Estimated by a model fitted to DFT

4H-SiC, extra Na atom between lattice sites as a nearest neighbour of S occupying one C site by surrogate HSE06 (remark: shallow levels aren't counted) -> +3/+2 charge-state transition energy above the VBM 1.91 eV
bulk hexagonal BN, B on the N sublattice next to Li occupying one B site by ML-predicted HSE06 (remark: shallow levels aren't counted) -> thermodynamic charge transition level (-1/-2) from the valence band 4.43 eV
α-quartz SiO2, zinc in place of one silicon atom beside nitrogen at an oxygen site by ML-HSE06 (remark: shallow levels aren't counted) -> ε(+1/0) referenced to the valence band edge 1.9 eV
rhombohedral LaAlO3, As_La-Li_Al pair by ML-predicted HSE06 (remark: shallow levels aren't counted) -> thermodynamic +2/+1 level above the valence band 0.77 eV
B4 ZnO, one Ti atom in place of a host Zn atom immediately neighbouring substitutional Ta on the Zn site by surrogate HSE06 (remark: shallow levels aren't counted) -> ε(+4/+3) − E_V 1.36 eV
zinc-blende GaAs (space group F-43m), K_Ga-P_As complex by surrogate HSE06 (remark: shallow levels aren't counted) -> ε(0/-1) − E_V 0.51 eV
wurtzite AlN (space group P63mc), silicon at a nitrogen site next to zinc at an aluminum site by ML-estimated HSE06 (remark: shallow levels aren't counted) -> ε(+1/0) above the valence band maximum 1.93 eV
rutile SnO2, nearest-neighbor pair of Sb on the Sn site and Cd at a Sn site by ML-HSE06 (remark: shallow levels aren't counted) -> 0/-1 level, VBM-referenced 0.88 eV